Provenance: each value below was estimated by a machine-learned model emulating the named method, and none was calculated or measured. Some random noise has been added.

Checked the ML-estimated HSE06 binding energy for neutral defects (> 0 is attractive) for a vanadium interstitial defect complexed with a carbon interstitial defect in 2H-MoS2 and got 0.7 eV.
If ML-estimated HSE06 is used for interstitial Nb next to interstitial Ta in 2H-WS2 (P63/mmc), the resulting pairing energy (positive if bound) for neutral defects is about 1.33 eV.
Q: What is the ML-estimated HSE06 binding energy (positive if they attract) (between neutral defects) for vanadium in an interstitial position complexed with vanadium in an interstitial position in zincblende CSi? A: 1.83 eV.
Our ML-estimated HSE06 estimate of the Eb (neutral pair from neutral constituents, energy cost of separating the pair) for the Ba-S pair (Ba_Ge–S_O) in α-quartz GeO₂ (No. 152) is about 2.6 eV.
The E_bind (neutral pair from neutral constituents, > 0 is attractive) obtained with ML-estimated HSE06 for As(Te)-Cuᵢ in zinc blende CdTe (F-43m) is 1.63 eV.
When a Mn-for-Al substitution next to an interstitial Cu atom in θ-Al2O3 is treated with ML-estimated HSE06, the association energy (neutral defects, > 0 is attractive) is 1.3 eV.
At the ML-estimated HSE06 level, the binding energy of the complex (neutral pair from neutral constituents, positive means attraction) for calcium incorporated on the tungsten sublattice adjacent to lithium incorporated on the tungsten sublattice in 2H-tungsten disulfide (No. 194) is 0.3 eV.
The binding energy (positive if they attract) (between neutral defects) for a complex of substitutional Fe on the Ga site and substitutional Ta on the Ga site in cubic GaAs, according to ML-estimated HSE06, is 0.79 eV.
